Surrogate-model predictions

1. Pt(110)/Sc2C(0001) stack: ML-predicted r2SCAN+rVV10 interface separation energy 5.17 J m-2
2. Zr3Te(110)/PbS(100) stack: ML-predicted r2SCAN+rVV10 (remark: this method failed a lab check: work of separation) interface separation energy 2.8 J m-2
3. RuAs2(010)/BiInO3(010) stack: ML-predicted r2SCAN+rVV10 interface separation energy 1.06 J m-2
4. Ta3B2(100)/CaGa2As2(10-14) stack: ML-predicted r2SCAN+rVV10 (remark: this method failed a lab check: work of separation) interface separation energy 1.87 J m-2
5. Rh(001) on RuSi(110) (caesium chloride structure): ML-predicted r2SCAN+rVV10 (remark: this method has passed no lab check, and failed one on pairs that react) work of interfacial separation per unit area 4.52 J m-2
6. Ni2B(101)/Mo2N(100) stack: ML-predicted r2SCAN+rVV10 interface separation energy 3.8 J m-2
7. In(101) on ZnTiO3(10−14): ML-predicted r2SCAN+rVV10 (remark: this method failed a lab check: a work of adhesion's change between two substrates) work of interfacial separation per unit area 0.59 J m-2
8. Y(0001) on TiC(001) (rock salt structure): ML-predicted r2SCAN+rVV10 (remark: this method has passed no lab check, and failed one on pairs that react) work of interfacial separation per unit area 2.75 J m-2
9. Mg(10-11)/MnTe(10-10) stack: ML-predicted r2SCAN+rVV10 (remark: this method failed a lab check: work of separation) interface separation energy 0.94 J m-2
10. I4/mmm Ca2ZnN2(001) on P-4m2 Ga2AsP(001) [zincblende (100)]: ML-predicted r2SCAN+rVV10 interface separation energy 1.16 J m-2
11. Cu(110)/SrCaGe(100) stack: ML-predicted r2SCAN+rVV10 (remark: this method failed a lab check: work of separation) interface separation energy 1.68 J m-2
12. cubic C(100)/SnO(001) stack: ML-predicted r2SCAN+rVV10 interface separation energy 2.81 J m-2